Surrogate-model predictions

{"compound": "4H-silicon carbide", "system": "vacancy–tellurium complex (V_C–Te_C)", "method": "ML-HSE06", "binding energy of the complex for Fermi energy at the conduction band edge (energy cost of separating the pair) [eV]": 2.57}
{"compound": "ferroelectric orthorhombic hafnium oxide", "system": "tungsten–silver complex (W_Hf–Ag_Hf)", "method": "ML-predicted HSE06", "binding energy of the complex for (Ag_Hf-W_Hf)′′′ from Ag_Hf′′′ + W_Hf^× (energy cost of separating the pair) [eV]": 0.19}
{"compound": "alpha-quartz silica", "system": "sodium–hydrogen complex (Na_i–H_i)", "method": "ML-predicted HSE06", "binding energy of the complex for neutral defects (energy cost of separating the pair) [eV]": 4.47}
{"compound": "corundum (alumina)", "system": "oxygen–copper complex (O_i–Cu_i)", "method": "ML-HSE06", "binding energy of the complex for (Cu_i-O_i)^× from Cu_i^• + O_i′ (energy cost of separating the pair) [eV]": 1.54}